Estimated by a model fitted to DFT

zincblende ZnSe in F-43m, Nb<sub>Zn</sub>–O<sub>Se</sub> complex by ML-HSE06 -> pair binding energy (Nb<sub>Zn</sub> (q = 0) + O<sub>Se</sub> (q = 0) -> (Nb<sub>Zn</sub>–O<sub>Se</sub>) (q = 0), positive = bound) 0.32 eV